Machine-learning estimates for possibly hypothetical materials:

Formula & Functional & Remark & Electron Schottky barrier [eV] \\
\hline
monolayer Sb2Te3 on Pb(110) & ML-r2SCAN+rVV10 with HSE06 band edges & this method failed a lab check & -0.3 \\